Properties predicted by machine learning for materials that may not exist

Li3Ti2Cu2RhO9 (space group P-1) / ML-r²SCAN / estimated minimum direct energy gap 0.90 eV
Tl2NpO2N4 (space group C2/m) / ML-r²SCAN+U / estimated minimum direct energy gap 1.29 eV
Fr2BiCuCl6 (space group Fm-3m) / ML-HSE / estimated minimum direct energy gap 3.09 eV
AlSiCN (space group P3m1, #156) / ML-HSE / estimated minimum direct energy gap 5.31 eV
RhFr3H6 (space group Fm-3m, #225) / ML-HSE / estimated minimum direct energy gap 3.96 eV
Mg6Sb3P (space group Ia-3, #206) / ML-r²SCAN+rVV10 / estimated minimum direct energy gap 1.36 eV
K3RuSi2O7 (space group Cmcm) / ML-HSE / estimated minimum direct energy gap 2.57 eV
PaCs2RbF8 (space group I-4m2, #119) / ML-r²SCAN / estimated minimum direct energy gap 5.06 eV
Bi2TeSe2 (space group R-3m) / ML-r²SCAN / estimated minimum direct energy gap 1.07 eV
ZnCuKTe2 (space group I-4m2, #119) / ML-HSE / estimated minimum direct energy gap 1.82 eV
MoMgRb4N4 (space group I222, #23) / ML-r²SCAN / estimated minimum direct energy gap 2.18 eV
La2Ga2WO9 (space group Pnma) / ML-HSE / estimated minimum direct energy gap 4.35 eV
Cs3OF (space group C2/c, #15) / ML-r²SCAN+rVV10 / estimated minimum direct energy gap 1.87 eV
Ti16AlBi7O44 (space group P1, #1) / ML-r²SCAN / estimated minimum direct energy gap 2.78 eV
Ce2NaRb3Se6 (space group C2/m, #12) / ML-r²SCAN+rVV10 / estimated minimum direct energy gap 1.23 eV
SnHgNa2Te4 (space group I-4, #82) / ML-HSE / estimated minimum direct energy gap 1.55 eV